Rough figures, taken from calculations and perturbed at random

| Compound | Symmetry | Case | Method | Remark | Result |
|---|---|---|---|---|---|
| 2H-AlN | - | S on N's site next to interstitial N | approximate HSE06 | S_N–N_i(+4) has rearranged away from the named sites; S_N–N_i(+4) may not be converged | binding energy of the complex formed via S_N(+1) + N_i(+3) → S_N–N_i(+4) -0.32 eV |
| α-Al2O3 | - | nearest-neighbor pair of magnesium replacing an aluminum atom and substitutional magnesium on the aluminum sublattice | approximate HSE06 | - | binding energy (positive if they attract) (between neutral defects) 0.02 eV |
| wurtzite GaN | - | substitutional As on the N site as a nearest neighbour of the Ca-on-Ga substitution | approximate HSE06 | As_N–Ca_Ga can rearrange into a lower defect | ε(+1/0) − E_V 1.08 eV |
| C-type Y2O3 | - | Ca substituting for Y adjacent to the Y monovacancy | approximate HSE06 | Ca_Y–v_Y(-4) may not be converged | fixed-charge binding energy for Ca_Y(-1) + v_Y(-3) → Ca_Y–v_Y(-4) -1.06 eV |
| bixbyite In2O3 | - | nearest-neighbour pair of substitutional N on the O site and a single Si atom replacing In | approximate HSE06 | the host may rearrange around N_O–Si_In(+2) | ε(+2/0) referenced to the valence band edge 2.17 eV |
| GeO2 | P3121 | interstitial potassium diffusion, α-quartz, charge +1 | approximate r2SCAN | - | migration barrier (along [0 0 1]) 0.33 eV |
| cubic BN | - | substitutional Mg on the B site next to one C atom in place of a host B atom | approximate HSE06 | - | ε(+1/0) referenced to the valence band edge 0.4 eV |
| InGaZnO4 | P2/m | +1 state of diffusing Au interstitials, ordered crystalline | approximate r2SCAN | r2SCAN's barrier changed by +0.31 eV from the smaller supercell to the larger, so it may not be converged in the cell's size | hopping barrier for long-range diffusion (along [0 1 0]) 0.98 eV |
| GaAs | - | vacancy-mediated Y_Ga (V_Ga partner) with charge -3, zinc-blende | approximate r2SCAN | - | migration barrier (in all three dimensions) 2.7 eV |
| monoclinic ZrO2 | P21/c | one Y atom in place of a host Zr atom and one Si atom in place of a host Zr atom side by side | approximate HSE06 | - | binding energy for E_F pinned at mid-gap -0.01 eV |
| m-HfO2 | - | Y on Hf's site next to interstitial Li | approximate HSE06 | the host may rearrange around Y_Hf(+1) | binding energy (Fermi level at the host's own trapped hole's level) 0.28 eV |
| cuprite Cu2O | - | H atom at an interstitial site | approximate HSE06 | - | thermodynamic charge transition level (+1/0) from the valence band 0.69 eV |
| bulk 2H-MoS2 | - | substitutional F on the S sublattice paired with a missing Mo atom | approximate HSE06 | - | binding energy for F_S(+1) + v_Mo(-1) → F_S–v_Mo(0) 1.83 eV |
| bulk 2H-WS2 | - | Ga on interstitial sites [+1] | approximate r2SCAN | r2SCAN's barrier changed by -0.15 eV from the smaller supercell to the larger, so it may not be converged in the cell's size | diffusion barrier (within the (0 0 1) plane) 0.84 eV |
| hexagonal La2O3 | - | complex of a Hf_La substitution and a vacancy on the O site | approximate HSE06 | - | binding energy when E_F lies at the host's own trapped hole's level 0.87 eV |
| 4H-SiC | - | nearest-neighbor pair of a Ti_Si substitution and a P atom occupying a C site | approximate HSE06 | - | neutral-state association energy 1.27 eV |
| zinc-blende GaSb | - | Ga on Sb's site next to Te on Sb's site | approximate HSE06 | Ga_Sb(0) may not be converged | neutral-state association energy 1.03 eV |
| C | Fd-3m | first-neighbour pair formed by substitutional O on the C site and As at a site normally held by C | approximate HSE06 | As_C–O_C(0) has rearranged away from the named sites | binding energy with pair and constituents neutral 5.02 eV |
| 2H-WSe2 | P63/mmc | 1NN complex of the V_W defect with a single W vacancy | approximate HSE06 | the host may rearrange around v_W–v_W(-1) | binding energy (positive if they attract) (v_W(-1) + v_W(0) → v_W–v_W(-1)) 2.54 eV |
| TiN | Fm-3m | migration of interstitial oxygen, rock-salt | approximate r2SCAN | - | migration barrier (in all three dimensions) 1.44 eV |
| beta-Ga2O3 | C2/m | N_O-Zn_Ga complex | approximate HSE06 | - | binding energy in the neutral charge state 1.56 eV |
| Si-I | - | substitutional Ge on the Si sublattice next to a H atom at an interstitial site | approximate HSE06 | - | binding energy (positive if they attract) (Ge_Si(0) + H_i(-1) → Ge_Si–H_i(-1)) 0.19 eV |
| bixbyite Sc2O3 | - | N on O's site next to N on O's site | approximate HSE06 | - | charge-conserving binding energy for N_O(-1) + N_O(-1) → N_O–N_O(-2) -0.68 eV |
| HfZrO4 | Pc | Al_Zr-Y_Zr pair, an ordered alloy | approximate HSE06 | the host may rearrange around Al_Zr–Y_Zr(+1) | depth of the +1/0 level below the CBM 5.17 eV |